A fitted model's guesses for real and hypothetical materials (not first-principles results).

[ML-r2SCAN+rVV10] Bi2GeTe4 (R-3m), (10-14) surface: predicted gap at face = 0.73 eV
[ML-r2SCAN] Mg3Zn3Ag2Bi2S10 (P4122), (211) surface: predicted gap at face = 1.26 eV
[ML-r2SCAN+rVV10] SrAg2F6 (P-1), (1-10) surface: predicted gap at face = 0.87 eV
[ML-r2SCAN+rVV10] Rb4NdHo3Te8 (P21/c), (11-2) surface (remark: 4f levels left out): predicted gap at face = 1.48 eV
[ML-r2SCAN] CdNi5Pd2SO11 (P1), (001) surface: predicted gap at face = 0.40 eV
[ML-r2SCAN] La3ScO6 (Cmc21), (100) surface: predicted gap at face = 3.27 eV
[ML-r2SCAN] indium(III) oxide (In2O3) (Pnma), (100) surface: predicted gap at face = 1.00 eV
[ML-r2SCAN] PbAsO2Cl (P2_12_12_1), (011) surface: predicted gap at face = 3.53 eV